# Machine-learning estimates (not calculations)

compound & symmetry & functional & opaque-surface solar absorptance α_sol [%] \\
\hline
Zr4SnAsTe2 & #3 & ML-r2SCAN meta-GGA & 51 \\
La2IrPtZn & #129 & ML-r2SCAN meta-GGA & 45 \\
Ca2PdNi3B4 & P-4m2 & ML-r2SCAN meta-GGA & 40 \\
Rb2Cd3In & Pmma & ML-r2SCAN meta-GGA & 42 \\
PdIrZnSi & R3m & ML-r2SCAN meta-GGA & 38 \\
PtCo3Mg2 & #123 & ML-r2SCAN meta-GGA & 36 \\
Sc6Os2Rh & #71 & ML-r2SCAN meta-GGA & 43 \\
La2Ir4Au2Ge & I4/mmm & ML-r2SCAN meta-GGA & 43 \\
Sr3EuAl6Ag4 & P3m1 & ML-r2SCAN meta-GGA & 40 \\
La3In2Zn7 & #166 & ML-r2SCAN meta-GGA & 34 \\
TePt3SeS2 & #5 & ML-r2SCAN meta-GGA & 52 \\
YCaAgSb2 & Cmc21 & ML-r2SCAN+rVV10 & 57 \\
MgZrGaNiGe3 & Cmcm & ML-r2SCAN meta-GGA & 40 \\
U2TiFe3GeAs & #115 & ML-r2SCAN meta-GGA & 44 \\
Pd8MnGe2 & Immm & ML-r2SCAN meta-GGA & 38 \\
Sc3Rh4Sn4 & #71 & ML-r2SCAN meta-GGA & 45 \\
Fe2AgIr2 & #12 & ML-r2SCAN meta-GGA & 35 \\
Mg2Al3Pd4W & #12 & ML-r2SCAN meta-GGA & 38 \\
Pd4Cu3Ge & #166 & ML-r2SCAN meta-GGA & 35 \\
Sc2SrCaPt & P4/mmm & ML-r2SCAN meta-GGA & 45 \\
Tm3In4Si2 & #12 & ML-r2SCAN meta-GGA & 40 \\
CaGaSn & #187 & ML-r2SCAN meta-GGA & 50 \\
Ca2Rh4AlSn3 & #174 & ML-r2SCAN meta-GGA & 37 \\
Zr4SnGeC2 & #187 & ML-r2SCAN meta-GGA & 46 \\
Sc3NiN & Cmcm & ML-r2SCAN meta-GGA & 50 \\
Hf2BN & #63 & ML-r2SCAN meta-GGA & 46 \\
La3Mg2Bi6 & #12 & ML-r2SCAN+rVV10 & 52 \\
La4Ni2Ag5 & #10 & ML-r2SCAN meta-GGA & 40 \\
LaPd3Sc9 & P-6 & ML-r2SCAN meta-GGA & 44 \\
Au6HfAl & #123 & ML-r2SCAN meta-GGA & 37 \\
AlZr2Ge4Si2 & #65 & ML-r2SCAN meta-GGA & 40 \\
WVTa & I4mm & ML-r2SCAN meta-GGA & 37 \\